- V₃NbTaAs₃O₂₀ (P1): ML-DFT-r2SCAN effective hole mass 7.5 m_0